# Neural-network predictions for real and hypothetical materials

When Mg2Ir3Sb in P2, no. 3 is calculated with ML-r²SCAN, the formation enthalpy is -0.31 eV atom⁻¹.

When titanium-site manganese in NiTi4O9 in Ibam, no. 72 is calculated with ML-r²SCAN with HSE06 band edges (remark: further charges may be stable), the (0/−) defect level above the top of the valence band is 2.35 eV.

When 1L-MoSe2/CoSi2(110) is calculated with ML-r²SCAN+rVV10, the rigid work of separation is 0.66 J/m2.

When Zr7Ta7CoRu in Pm, no. 6 is calculated with ML-r²SCAN, the estimated bandgap energy is 0.00 eV.

We ran ML-r²SCAN on Ca10Mg2Ni2Ag9Ir6 in Cmcm, no. 63 and found that its Drude plasma energy ħΩ_p is 2.59 eV.

When a Pbam Y4C5(010)/P-3m1 Nd2O2Se(01-11) stack is calculated with ML-r²SCAN+rVV10 with HSE06 band edges (remark: this method failed a lab check; 4f levels left out), the ΦBn is 0.71 eV.

We ran ML-r²SCAN on the (11-21) surface of CaZn2 in P6/mmm and found that its surface energy is 0.86 J/m2.

We ran ML-r²SCAN on a neutral missing titanium atom in Pt2TiGe in Pnma, no. 62 (Ti-rich) and found that its ΔEf is 2.34 eV.

We ran ML-r²SCAN with HSE06's shift on amorphous Ti0.61Ta0.24Si0.15O2.12 (remark: a learned potential made the glass; this method failed a lab check) and found that its estimated Eg (Tauc) is 4.22 eV.

We ran ML-r²SCAN on an Ir3Cd/a-ZrO2 gate stack (remark: a learned potential made the glass; this method failed a lab check) and found that its gate electrode EWF is 4.29 eV.

We ran ML-r²SCAN on Nb in Ir at 700 K and found that its grain boundary segregation free energy is -0.33 eV.

We ran ML-HSE06 + spin-orbit coupling on the In0.4375Al0.3125Ga0.25As–AlSb0.3125As0.6875 heterointerface, coherently strained to (110)-oriented InP (remark: this method failed a lab check) and found that its valence band offset ΔEv (positive if lower in AlAs0.6875Sb0.3125) is -0.05 eV.

We ran ML-r²SCAN+rVV10 on C2/c BiVO4(010) with a P42/nmc Nb4O5(101) overlayer (remark: this method failed a lab check) and found that its W_sep is 2.10 J/m2.

We ran ML-r²SCAN with HSE06 band edges on a film of TiCu2Al on Si(111) (remark: this method failed a lab check) and found that its ΦBn is 0.31 eV.

We ran ML-HSE06 on Li on Mg's site in MgAl2S4 in Pnma (remark: further charges may be stable) and found that its (0/−) defect level above the top of the valence band is 0.56 eV.

When a (210)-oriented surface of Ti3SbN in Pm-3m, no. 221 is calculated with ML-r²SCAN, the vacuum work function is 3.64 eV.